Machine-learning estimates, not calculations

rutile GeO2, C substituting O and migrating via a O vacancy with charge 0 by ML-r2SCAN → energy barrier for diffusion (excluding formation) 2.84 eV
wurtzite GaN, Sr substituting for Ga immediately neighbouring the Y_Ga substitutional defect by ML-HSE06 (remark: shallow levels aren't counted) → energy of the 0/-1 transition above the valence band top 0.71 eV